Approximate values: calculated results with some random noise added.

For LaOCl/PtSeS bilayer, approximate r²SCAN+rVV10 with HSE06 band edges gives the conduction band lineup (LaOCl measured from PtSeS) as about 2.85 eV.
Approximate r²SCAN+rVV10 predicts the ideal work of separation for ZrN(100)/Ta2B(101) to be about 3.5 J m-2.
Estimated charge-state transition level (1-/2-) referenced to the VBM for a substitutional aluminum impurity at the silicon site paired with a substitutional nitrogen impurity at the oxygen site in zircon-type ZrSiO4 (approximate hybrid DFT (HSE06)): about 2.94 eV.
Method: approximate r²SCAN+rVV10 with HSE06 band edges; property: Schottky barrier Φn; structure: a NbRh3(111) contact to rhombohedral Al2O3(0001) (remark: this method failed a lab check: a barrier's change between two metals on one substrate); value: about 4.09 eV.
Using approximate r²SCAN+rVV10 with HSE06 band edges, we find that the conduction band lineup (GeBi2Te4 measured from MoSeTe) for GeBi2Te4/MoSeTe bilayer is -1.7 eV.
In the approximate DFT (r2SCAN) description of a Σ = 3 (111) boundary in copper with one Si_Cu (large-volume site) and one vacancy V_Cu (small-volume site) per 3× cell, the E_seg per defect is -0.48 eV.
Here the site energy inside Si0.5Ge0.5 with respect to that inside Si for Bi in place of Ge or Si at the interface of Si0.5Ge0.5 on Si(110) (1.19×10¹⁴ per cm²) (remark: the alloy is an ordered stand-in) is given by approximate DFT (r2SCAN) as 0.05 eV.
For the ΔE_seg (bulk reference) of In_Si at the a-Ti0.50Si0.50/Si contact (sample 2, plane 3, site 4, neighbours: 1 Ti, 4 Si), approximate r²SCAN (VASP, relaxed) yields about -1.14 eV.
If approximate hybrid DFT (HSE06) is used for the niobium–vacancy pair moving on the zirconium sublattice in ZrO2 (P2_1/c, No. 14, monoclinic, q=-3), the resulting highest TS energy among impurity hops is 3.29 eV.
Method: approximate DFT (r2SCAN); property: upper bound on the 3D migration barrier; structure: the beryllium–vacancy pair moving on the yttrium sublattice in YOF (R-3m, No. 166, rhombohedral, q=-4) (remark: The guest and the vacancy have formal charges of one sign, so they may repel, and be kept together only by the definition; The lowest form's or the saddle's largest moves, in the smaller cell and then in HSE06, add up to over 0.8 Å, so HSE06's value is less sure); value: 3.4 eV.
When Ga for Si in plane 3 (site 1, with 4 Si as neighbours) at a contact of amorphous Ti0.62(Si,Ge)0.38 on Si0.5Ge0.5, sample 3 is treated with approximate HSE06 + spin-orbit coupling, the change in n-type Schottky barrier height is 0.15 eV.
